A fitted model's guesses for known or invented materials (not calculations).

ML-r2SCAN run on orthorhombic AlSiCN(0 1 2) slab (Pca2₁), from the bulk band edges finished: E_vac − E_VBM = 5.9 eV